Estimates for ideal, clean interfaces

Q: What does surrogate r2SCAN+rVV10 give for P63/mmc Ru(0001) on P63mc CdS(11-20) (remark: this method failed a lab check: work of separation)?
A: The work of separation is 2 J m⁻².

Task: estimate the surrogate r2SCAN+rVV10 result for tetragonal YSi2(101) with a Pd3Te2(010) overlayer.
Answer: work of separation 2.3 J m⁻²

Q: What does surrogate r2SCAN+rVV10 give for InP(100) with a BaNb7O9(001) overlayer (remark: this method failed a lab check: work of separation)?
A: The work of separation is 1.3 J m⁻².

Q: What does surrogate r2SCAN+rVV10 give for Sr3V2O8(0001) with a LaCrO3(110) overlayer?
A: The work of separation is 1.4 J m⁻².

Q: What does surrogate r2SCAN+rVV10 give for Pm-3m PdCu3(100) on Pm-3m ZrRu(100)?
A: The work of separation is 4 J m⁻².

Q: What does surrogate r2SCAN+rVV10 give for a film of Ir(111) on rock salt-structured KCl(110) (remark: this method failed a lab check: a work of adhesion's change between two substrates)?
A: The work of separation is 0.5 J m⁻².

Q: What does surrogate r2SCAN+rVV10 give for Fm-3m NbC(100) on Pnma Ca3SiO(001) (remark: this method failed a lab check: work of separation)?
A: The work of separation is 1.1 J m⁻².

Q: What does surrogate r2SCAN+rVV10 give for LaOCl(001) with an In(101) overlayer (remark: this method failed a lab check: work of separation)?
A: The work of separation is 0.3 J m⁻².